Learned estimates of DFT results for real and hypothetical materials (not first-principles results):

formula	theory	remark	formation energy E_f [eV per atom]
amorphous aluminum strontium hafnium zirconium oxide (Al₀.₅₈Sr₀.₁₇Hf₀.₁₄Zr₀.₁₁O₁.₅₄)	ML-r2SCAN+rVV10	a learned potential made the glass	-3.38